Calculated results with some random noise added

## monoclinic hafnium dioxide, pair made of an interstitial copper atom and substitutional lutetium on the hafnium site
approximate hybrid DFT (HSE06) results
binding energy (positive if they attract) (Fermi level at mid-gap): 0.73 eV